Q: What does ML-r²SCAN+rVV10 with HSE06 band edges give for Fm-3m Pt (111) on a Fd-3m MgRh2O4 (110) substrate (remark: this method failed a lab check)?
A: The n-type Schottky barrier is 1.80 eV.

Task: estimate the ML-r²SCAN+rVV10 result for a (110)-oriented Ag2MgSiO4 surface [I-42m].
Answer: surface energy per unit area 1.12 J/m2

Q: What does ML-r2SCAN give for PbMg2ZrO6 [R3]?
A: The bulk modulus is 150 GPa.

Task: estimate the ML model of a dielectric-dependent hybrid+SOC result for the interface of BaxPb1−xSnO3 (x = 0.5) with LaInO3 on NaSbO3(001) (remark: this method failed a lab check).
Answer: valence band offset Ev(Ba0.5Pb0.5SnO3) − Ev(LaInO3) -0.01 eV

Q: What does ML-PBEsol+SOC give for Ba2Au2Bi [Immm]?
A: The intrinsic resistivity at 300 K is 64 micro-ohm cm.

Q: What does ML-r²SCAN+D3 give for amorphous Si16Ga11Se73 (remark: a learned potential made the glass)?
A: The formation energy is -0.31 eV atom⁻¹.

Q: What does ML-r2SCAN give for Bi3(TeO6)(AlO3) [P6_3] (T = 300 K)?
A: The kL (no isotope scattering) is 2.94 W/m·K.

Q: What does ML-r²SCAN+rVV10 give for Ti0.61Ba0.21Bi0.09Si0.09Ox glass (remark: a learned potential made the glass)?
A: The formation energy is -3.19 eV atom⁻¹.

Q: What does ML-r²SCAN+rVV10 with HSE06 band edges give for the Fd-3m MgAl2O4 (110)/F-43m BeSe (110) interface, fit 3?
A: The valence band offset Ev(MgAl2O4) − Ev(BeSe) is -3.27 eV.

Task: estimate the ML-HSE06 result for Sr9Ca6Si20Sb5 [I4/mcm].
Answer: predicted VBM–CBM gap 0.05 eV

Q: What does ML-r²SCAN+U and HSE06 give for Rb2TiSi3O9 [P6_3/m]?
A: The total (electronic + ionic) dielectric constant is 9.4.

Q: What does ML-r2SCAN give for the (13-3) surface of AgYSnTe3 [Cc]?
A: The surface energy per unit area is 0.29 J/m2.

Q: What does ML-r2SCAN give for CuSi5 [Pm-3n]?
A: The predicted VBM–CBM gap is 0.00 eV.

Q: What does ML-r²SCAN with HSE06 band edges give for TaIr3 on 3C-SiC(001) (remark: this method failed a lab check)?
A: The n-type Schottky barrier is 0.75 eV.

Q: What does ML-DD-RSH-CAM give for the point defect As_Ga in GaAl3As4 [P-43m] (remark: further charges may be stable)?
A: The trap level Et − Ev (1+/0) is 1.20 eV.

Task: estimate the ML-r2SCAN result for a (001)-oriented Ca5BeV2Si8 surface [P4_2/mmc].
Answer: surface energy per unit area 1.01 J/m2

Q: What does ML-r²SCAN+U give for Sr2CePaO6 [C2/m]?
A: The electron effective mass m* is 4.5 m_0.

Task: estimate the ML-r²SCAN+rVV10 with HSE06 band edges result for P6_3/mmc Re (10-10) on a Fdd2 Sr3P4 (010) substrate (remark: this method failed a lab check).
Answer: n-type Schottky barrier 0.53 eV

Q: What does ML-r²SCAN+rVV10 give for the Pnma Pt3Ge2 (100)/P-4m2 InGaAs2 (100) [zincblende (110)] interface (remark: this method failed a lab check)?
A: The interfacial work of separation is 1.77 J/m2.

Q: What does ML-r²SCAN+rVV10 give for two-layer Zr5P2Ni4 (remark: this method failed a lab check)?
A: The work of adhesion is 0.391 J/m2.

Task: estimate the ML-r2SCAN result for ScAg4 on β-Ga2O3(100).
Answer: interfacial energy γ -2.18 J/m2

Task: estimate the ML model of the study of a defect (r²SCAN, against HSE06's band edges) result for Br on S's site in Cd3BeS4 [I-42m] (remark: further charges may be stable).
Answer: defect formation energy (DFE) with EF at the center of the band gap, under defect-favoring growth conditions -0.06 eV

Task: estimate the ML-r2SCAN result for SiO2/HfO2 (amorphous, oxide dipole layer with U/Hg = 75/25) (remark: a learned potential made the glass; this method failed a lab check; the HfO2 is largely crystalline).
Answer: threshold-voltage change (ΔVTH) -0.386 V

Q: What does ML-r²SCAN+D4 give for a (10-10)-oriented W12Te2Se11Al11 surface [P31m]?
A: The surface energy per unit area is 0.99 J/m2.